# Estimates from a network trained on simulations for possibly hypothetical materials

Within ML-r2SCAN+U, CaNiVO(PO4)2 (Pnma) is found to have a minimum lattice thermal conductivity of 1.57 W/(m K).
Within ML-DFT-r2SCAN, Zr₂TaCo₂ (Immm) is found to have a hydrostatic bulk modulus of 162 GPa.
Within ML-DFT-HSE06, La₄ScP₄AuS₁₄ (P2₁) is found to have an electronic polarisability of 72 Å³ per formula unit.
W5NiCu6 (Immm) was studied in ML-DFT-r2SCAN, where its formation energy with spin-orbit coupling equals 0.16 eV/atom.
ZnHf₄Se₈ (Pmma) was studied in ML-r2SCAN+rVV10, where its volume equals 23.8 Å³ per atom.
(NO)(AsF₆) (P1) was studied in ML-r2SCAN+rVV10 shifted to the HSE06 gap, where its predicted onset above band gap equals 0.039 eV.
Ti₂Zn (P6̄2m) was studied in ML-DFT-r2SCAN, where its reflectance (650 nm) equals 59.5 %.
Within ML-DFT-r2SCAN, Ta₃Al₂CoSi₃BMo₂ (P6̄2m) is found to have a lead of parallel spins over the best other order of -1 meV per magnetic atom.